1. Y2Mg3Ga11Ni7 (I4mm): ML-r2SCAN imaginary part of the interband dielectric function at 0.75 eV 55
2. Y2Hf3Al4Ge3As (P63/mmc): ML-r2SCAN imaginary part of the interband dielectric function at 0.75 eV 29.7
3. Sc4PtAu2Ga (R-3m): ML-r2SCAN imaginary part of the interband dielectric function at 0.75 eV 35.2
4. Ca2Ir4B3Al (P-4m2): ML-r2SCAN imaginary part of the interband dielectric function at 0.75 eV 28.9
5. Mg2PdIn8 (P4/mmm): ML-r2SCAN imaginary part of the interband dielectric function at 0.75 eV 105
6. Ti3Nb (P-43m): ML-r2SCAN imaginary part of the interband dielectric function at 0.75 eV 64
7. ErZnSn (I4/mmm): ML-r2SCAN imaginary part of the interband dielectric function at 0.75 eV 25.0
8. Ti4In6Pd7Pt (P4/mbm): ML-r2SCAN imaginary part of the interband dielectric function at 0.75 eV 49.1
9. Sc3ZnN (Cmmm): ML-r2SCAN imaginary part of the interband dielectric function at 0.75 eV 26.5
10. YPt6Ga (P4/mmm): ML-r2SCAN imaginary part of the interband dielectric function at 0.75 eV 33.9
11. Co3W2Si6 (Cmmm): ML-r2SCAN imaginary part of the interband dielectric function at 0.75 eV 24.7
12. YAg11 (C2/m): ML-r2SCAN imaginary part of the interband dielectric function at 0.75 eV 65
13. SrHf2 (P4/mmm): ML-r2SCAN imaginary part of the interband dielectric function at 0.75 eV 32.3
14. Ca2Bi8As (Amm2): ML-r2SCAN imaginary part of the interband dielectric function at 0.75 eV 78
15. Hf4GeAs3 (P-3m1): ML-r2SCAN imaginary part of the interband dielectric function at 0.75 eV 37.1
16. Rh2ScSn (Fm-3m): ML-r2SCAN imaginary part of the interband dielectric function at 0.75 eV 15.5
17. BaRhAs2 (Cmcm): ML-r2SCAN imaginary part of the interband dielectric function at 0.75 eV 30.7
18. TaZrB2 (Pnma): ML-r2SCAN imaginary part of the interband dielectric function at 0.75 eV 25.6
19. Sc4MnRu5 (P4/mmm): ML-r2SCAN imaginary part of the interband dielectric function at 0.75 eV 36.0
20. BaPd2InGe (P321): ML-r2SCAN imaginary part of the interband dielectric function at 0.75 eV 38.4
21. Sr3CeYSc5Ga8 (P-1): ML-r2SCAN imaginary part of the interband dielectric function at 0.75 eV 38.1
22. CaPd4Si2 (Cmmm): ML-r2SCAN imaginary part of the interband dielectric function at 0.75 eV 44.6
23. Zn3In7Ni4Ag4Pt6 (C2): ML-r2SCAN imaginary part of the interband dielectric function at 0.75 eV 55
24. Ba4Pr2HfSc3 (P6/mmm): ML-r2SCAN imaginary part of the interband dielectric function at 0.75 eV 42.5
25. Mg3Rh3CuAl2 (P-62m): ML-r2SCAN imaginary part of the interband dielectric function at 0.75 eV 37.2
26. SrMg11Zn (C2/m): ML-r2SCAN imaginary part of the interband dielectric function at 0.75 eV 80
27. LaIn9Pd3 (C2/m): ML-r2SCAN imaginary part of the interband dielectric function at 0.75 eV 72
28. PtRhAl2 (P4/mmm): ML-r2SCAN imaginary part of the interband dielectric function at 0.75 eV 27.2
29. Mg2Pd3Ag (P4/mmm): ML-r2SCAN imaginary part of the interband dielectric function at 0.75 eV 26.4
30. BaRh3As2 (C2/m): ML-r2SCAN imaginary part of the interband dielectric function at 0.75 eV 39.0
31. Zn2Mn (P-3m1): ML-r2SCAN imaginary part of the interband dielectric function at 0.75 eV 53
32. SrCu3Cr4O12 (Im-3): ML-r2SCAN+U imaginary part of the interband dielectric function at 0.75 eV 6.1